Machine-learning estimates, not calculations

rutile TiO2 (space group P42/mnm), Na substituting for Ti paired with a Li interstitial by estimated HSE06 (remark: shallow levels aren't counted) → transition level below conduction band (0/-2) 2.58 eV
rutile GeO2 (space group P42/mnm), Si_Ge substitution beside a copper atom occupying a germanium site by ML-predicted HSE06 → energy gain upon Cu_Ge(+1) + Si_Ge(0) → Cu_Ge–Si_Ge(+1) 0.26 eV
zinc-blende BAs, complex of a vacant boron site and a chlorine atom at an interstitial site by surrogate HSE06 → binding energy (positive if they attract) (v_B(-1) + Cl_i(+1) → v_B–Cl_i(0)) 2.75 eV
zinc-blende BN, complex of Ga on the N site and a H atom at an interstitial site by ML-HSE06 → energy gain upon Ga_N(+1) + H_i(+1) → Ga_N–H_i(+2) 0.35 eV